Estimates for ideal, clean interfaces

1. tetragonal ZrSiSe(001)/tetragonal SrHCl(001) interface: estimated r²SCAN+rVV10 (remark: this method failed a lab check: work of separation) work of separation W<sub>sep</sub> 0.22 J/m²
2. Pm-3m ZrRh3(110) on R-3m NaYS2(10-14): estimated r²SCAN+rVV10 (remark: this method failed a lab check: work of separation) work of separation W<sub>sep</sub> 2.03 J/m²
3. tetragonal Ti<sub>5</sub>Te<sub>4</sub>(100)/cubic Rb<sub>2</sub>TeCl<sub>6</sub>(110) interface: estimated r²SCAN+rVV10 (remark: this method failed a lab check: work of separation) work of separation W<sub>sep</sub> 0.59 J/m²
4. hexagonal Pd<sub>2</sub>Si(10-10)/tetragonal NbP(001) interface: estimated r²SCAN+rVV10 work of separation W<sub>sep</sub> 4.38 J/m²
5. β-WP<sub>2</sub>(010)/tetragonal Zr<sub>5</sub>Te<sub>4</sub>(110) interface: estimated r²SCAN+rVV10 work of separation W<sub>sep</sub> 1.18 J/m²
6. cubic Co<sub>2</sub>MnGa(110)/cubic LaPt<sub>2</sub>(111) interface: estimated r²SCAN+rVV10 work of separation W<sub>sep</sub> 2.98 J/m²
7. trigonal SiTe<sub>2</sub>(01-11)/tetragonal YB<sub>4</sub>(100) interface: estimated r²SCAN+rVV10 work of separation W<sub>sep</sub> 1.75 J/m²
8. orthorhombic Te<sub>2</sub>SO<sub>7</sub>(010)/tetragonal Ca<sub>4</sub>As<sub>2</sub>O(001) interface: estimated r²SCAN+rVV10 work of separation W<sub>sep</sub> 0.33 J/m²
9. tetragonal PtS(101)/rhombohedral InSe(0001) interface: estimated r²SCAN+rVV10 work of separation W<sub>sep</sub> 0.27 J/m²
10. P21/c LaTaO4(100) on R-3m RbLaO2(10-14): estimated r²SCAN+rVV10 work of separation W<sub>sep</sub> 1.12 J/m²
11. fcc Pt(100)/rock-salt KF(100) interface: estimated r²SCAN+rVV10 (remark: this method failed a lab check: work of separation) work of separation W<sub>sep</sub> 0.4 J/m²
12. Fd-3m ZnFe2O4(110) on P4/nmm LaOF(100): estimated r²SCAN+rVV10 work of separation W<sub>sep</sub> 1.37 J/m²